Approximate values: calculated results with some random noise added.

The approximate r2SCAN functional places the segregation energy from bulk Si for aluminum occupying Ge or Si lattice sites at the interface of germanium on (001)-oriented silicon (sheet concentration of 0.84×10¹⁴ atoms/cm²) at -0.58 eV.
In approximate r2SCAN, the impurity segregation energy (interface minus bulk Si0.5Ge0.5) associated with the Si0.5Ge0.5/Ge(001) heterojunction with an interfacial Ge or Si atom replaced by Te (sheet concentration of 0.78×10¹⁴ atoms/cm²) (remark: the alloy is an ordered stand-in) is 0.06 eV.
The impurity segregation energy (interface minus bulk In0.5Al0.5As) obtained with approximate r2SCAN for Fe replacing Al, Ga or In at the interface of In0.5Al0.5As grown on (001) In0.5Ga0.5As (sheet concentration of 1.44×10¹⁴ atoms/cm²) is -0.09 eV.
In the approximate r2SCAN description of the In0.5Al0.5As/In0.5Ga0.5As(001) heterojunction with an interfacial Bi_As defect (sheet concentration of 1.44×10¹⁴ atoms/cm²), the impurity segregation energy (interface minus bulk In0.5Al0.5As) is -0.17 eV.
For Be in place of Ge or Si at the interface of Ge on Si(110) (1.59×10¹⁴ per cm²), the approximate r2SCAN segregation energy from bulk Ge is 0.16 eV.
The short answer is that the approximate r2SCAN impurity segregation energy (interface minus bulk AlAs) for Sc incorporated on Al or Ga sites at the AlAs/GaAs(001) heterojunction interface (sheet concentration of 1.56×10¹⁴ atoms/cm²) is about 0.04 eV.
For Si0.5Ge0.5 on (110) Si with P substitution for either Ge or Si at the interface (sheet concentration of 1.19×10¹⁴ atoms/cm²) (remark: the alloy is an ordered stand-in), we find the approximate r2SCAN segregation energy from bulk Si to be about -0.06 eV.
Evaluating the segregation energy from bulk Ge for selenium occupying Ge or Si lattice sites at the interface of germanium on (001)-oriented silicon (sheet concentration of 0.84×10¹⁴ atoms/cm²) with approximate r2SCAN gives -0.1 eV.
For a system consisting of the AlAs/GaAs(001) heterojunction with an interfacial C_As defect (sheet concentration of 1.56×10¹⁴ atoms/cm²), the approximate r2SCAN impurity segregation energy (interface minus bulk AlAs) is about -0.16 eV.
The approximate r2SCAN functional places the segregation energy from bulk Ge for Cu as an interstitial at the interface of Ge on Si(110) (0.8×10¹⁴ per cm²) (remark: another sort of site lies lower) at about -0.41 eV.
